Surrogate-model predictions

We ran ML-DFT-r2SCAN on Sr migration by the vacancy mechanism in Al2O3 [R-3c] (corundum, on Al's site, paired with a vacancy of Al, charge -4) and found that its migration barrier is 2.6 eV.